Source of all values: a machine-learned model estimating the named method's output, not calculations or measurements. Some random noise has been added.

Modelling a layer of Ni(111) on a substrate of Ta-terminated tungsten carbide-structured TaN(0001) with 12.0 atoms/nm² of C sandwiched between them (remark: this method has passed no lab check, and failed one on pairs that react) with ML-predicted r²SCAN+rVV10, one finds that the work of separation after relaxation is 4.8 J/m2.
Applied to Hf on B's site next to Na on B's site in h-BN (P63/mmc), ML-predicted HSE06 gives the E_bind for neutral defects (isolated defects minus complex) as 4.9 eV.
ML-predicted HSE06 | vanadium at an interstitial site added to a complex of one vacancy and three As on adjoining lattice sites in diamond-cubic germanium | interstitial binding energy (relative to the existing neutral cluster and a distant neutral interstitial, positive if bound) | 3.09 eV
For reference, the ML-predicted r2SCAN minimum segregation energy (interface minus semiconductor interior, at the most favourable site) for Ga on a host lattice site where SrSi meets Si(110) (remark: an idealized interface) is -1.1 eV.
The ML-predicted HSE06 stepwise interstitial binding energy for the dopant-decorated vacancy Se2V in elemental silicon (Si) after capturing the Ag_i defect (remark: all defects neutral) is 3.3 eV.
Entry for the Au(111)/polar orthorhombic hafnia-structured ZrO₂(110) junction incorporating Cl at a coverage of 0.85 ML (remark: this method failed a lab check: a work of adhesion's change between two substrates): ML-predicted r²SCAN+rVV10 interfacial work of separation (both surfaces relaxed, impurity retained by the one that binds it more strongly) = 1.2 J/m2.
The ML-predicted HSE06 number for the binding energy Eb for neutral defects (positive means attraction) of the oxygen–zirconium complex (O_i–Zr_i) in α-SnO is about 0.84 eV.
Property: neutral-interstitial binding energy; system: the complex formed when one Mo atom in an interstitial position joins the dopant-decorated vacancy Te3V in α-germanium; ML-predicted HSE06 value: about 1.2 eV.
